Surrogate-model predictions

Compound; Space group; Case; Functional; Binding energy E_b (positive means attraction) for (B_Sc–N_O)⁻ from B_Sc⁰ + N_O⁻ [eV]
cubic scandium(III) oxide; Ia-3, no. 206; boron-on-scandium substitution neighboring a nitrogen-on-oxygen substitution; ML-estimated hybrid DFT (HSE06); 0.66